1. monoclinic SnSi31O64 (space group C2), absolute temperature 300 K: ML-r2SCAN median velocity of the phonons responsible for heat conduction 2.9 km s⁻¹
2. tetragonal Ag2HgSiS4 (space group I-4), absolute temperature 300 K: ML-r2SCAN median velocity of the phonons responsible for heat conduction 1.2 km s⁻¹
3. NiHf3S6 (space group P31m), at 300 K: ML-r2SCAN median velocity of the phonons responsible for heat conduction 2.4 km s⁻¹
4. neodymium hafnium oxide pyrochlore, absolute temperature 300 K: ML-r2SCAN median velocity of the phonons responsible for heat conduction 3.1 km s⁻¹
5. orthorhombic potassium metatitanate (K2TiO3) (space group Cmce), absolute temperature 300 K: ML-r2SCAN median velocity of the phonons responsible for heat conduction 2.6 km s⁻¹
6. orthorhombic Sr2GaScO5 (space group Cmc2_1), absolute temperature 300 K: ML-r2SCAN+U median velocity of the phonons responsible for heat conduction 3.0 km s⁻¹
7. Na2TiSe3 (space group C2/m), at 300 K: ML-r2SCAN median velocity of the phonons responsible for heat conduction 2.1 km s⁻¹
8. orthorhombic CuAlTeS (space group I2_12_12_1), absolute temperature 300 K: ML-r2SCAN median velocity of the phonons responsible for heat conduction 2.4 km s⁻¹
9. BSiSe3 (space group P-31m), at 300 K: ML-r2SCAN+rVV10 median velocity of the phonons responsible for heat conduction 2.7 km s⁻¹
10. tetragonal WMgO4 (space group I4_1md), absolute temperature 300 K: ML-r2SCAN median velocity of the phonons responsible for heat conduction 3.1 km s⁻¹
11. hexagonal SrAs2O6 (space group P6_3/mcm), absolute temperature 300 K: ML-r2SCAN median velocity of the phonons responsible for heat conduction 3.4 km s⁻¹
12. monoclinic BaCd(TeO3)2 (space group C2/c), absolute temperature 300 K: ML-r2SCAN median velocity of the phonons responsible for heat conduction 1.6 km s⁻¹
13. ZnFe4O7 (space group C2/c), at 300 K: ML-r2SCAN median velocity of the phonons responsible for heat conduction 2.8 km s⁻¹
14. MgSeO4·2H2O (space group I-43d), at 300 K: ML-r2SCAN median velocity of the phonons responsible for heat conduction 2.7 km s⁻¹
15. tetragonal Ca2PdO4 (space group P4_122), absolute temperature 300 K: ML-r2SCAN median velocity of the phonons responsible for heat conduction 3.3 km s⁻¹
16. BaCaSi (space group P4/nmm), at 300 K: ML-r2SCAN median velocity of the phonons responsible for heat conduction 2.0 km s⁻¹
17. orthorhombic RbErMgTe3 (space group Cmcm), absolute temperature 300 K: ML-r2SCAN+rVV10 median velocity of the phonons responsible for heat conduction 1.4 km s⁻¹
18. tetragonal RbNa2NbO4 (space group I-42m), absolute temperature 300 K: ML-r2SCAN median velocity of the phonons responsible for heat conduction 2.3 km s⁻¹
19. Tl3AsS3 (space group P213), at 300 K: ML-r2SCAN median velocity of the phonons responsible for heat conduction 1.00 km s⁻¹
20. triclinic Mg8AlIn6AgTe19 (space group P-1), absolute temperature 300 K: ML-r2SCAN median velocity of the phonons responsible for heat conduction 1.5 km s⁻¹
21. BaIn2Te4 (space group P-1), at 300 K: ML-r2SCAN+rVV10 median velocity of the phonons responsible for heat conduction 1.4 km s⁻¹
22. monoclinic BaNiGeO4 (space group P2/m), absolute temperature 300 K: ML-r2SCAN median velocity of the phonons responsible for heat conduction 2.4 km s⁻¹
23. monoclinic V(OH)2N (space group Pc), absolute temperature 300 K: ML-r2SCAN+rVV10 median velocity of the phonons responsible for heat conduction 3.4 km s⁻¹
24. orthorhombic Cs2Te3 (space group Cmc2_1), absolute temperature 300 K: ML-r2SCAN+rVV10 median velocity of the phonons responsible for heat conduction 1.19 km s⁻¹
25. triclinic CaNi3(CO3)4 (space group P-1), absolute temperature 300 K: ML-r2SCAN+U median velocity of the phonons responsible for heat conduction 3.2 km s⁻¹
26. Mg3SrSb2O9 (space group P-1), at 300 K: ML-r2SCAN median velocity of the phonons responsible for heat conduction 3.3 km s⁻¹
27. monoclinic sodium stannite (Na2SnO2) (space group C2/c), absolute temperature 300 K: ML-r2SCAN median velocity of the phonons responsible for heat conduction 2.3 km s⁻¹
28. rhombohedral SrMg2V4O13 (space group R-3), absolute temperature 300 K: ML-r2SCAN median velocity of the phonons responsible for heat conduction 2.5 km s⁻¹
29. Mg2Ge2Sb3N (space group C2), at 300 K: ML-r2SCAN median velocity of the phonons responsible for heat conduction 2.1 km s⁻¹
30. orthorhombic Y2Lu4Co3Se4O8 (space group C222), absolute temperature 300 K: ML-r2SCAN+U median velocity of the phonons responsible for heat conduction 2.3 km s⁻¹
31. hexagonal BaZnOTe (space group P6_3mc), absolute temperature 300 K: ML-r2SCAN median velocity of the phonons responsible for heat conduction 1.7 km s⁻¹
32. triclinic Sr3LaMn2W2O12 (space group P1), absolute temperature 300 K: ML-r2SCAN+U median velocity of the phonons responsible for heat conduction 2.8 km s⁻¹